Estimates, from a fitted model

Table. ML-estimated band gap [electronvolts].
PtN3 is 2.13
Ge0.21Te0.2Pb0.79Se0.8 is 0.36
ScInS3 is 2.11
K1.25Bi7.25Pb3.48Ba0.02Se15 is 0.47
BaBi4MgSe10Sn is 0.69
Cd3IPSe4 is 2.33
Ba2IP is 1.89
Ca5O13Ti4 is 3.39